silver gallium ditelluride (AgGaTe2) (space group Pna2_1, No. 33) | ML-r2SCAN+rVV10 | predicted band gap: 0.87 eV
amorphous Ge7Se43Ti50 | ML-r2SCAN+rVV10 (remark: a learned potential made the glass) | density: 4.81 g/cm³
AuIr(PSe4)2 (space group P-1, No. 2) | ML-r2SCAN+U | formation energy: -0.18 eV/atom
As4YBi2Te(211) (space group I-42m, No. 121) | ML-r2SCAN+rVV10 | surface energy: 0.43 J/m2